Estimates from a network trained on simulations for real and hypothetical materials (not calculations).

ML-r2SCAN+rVV10 run on Hf₂TeH₂SCl₂ (P3₁, #144) finished: conduction-band effective mass = 1.10 mₑ